Surrogate-model predictions

When Cmc21 WP2(010) on Fm-3m NbN(100) is calculated with estimated r2SCAN+rVV10, the W_sep is 1.87 J/m2.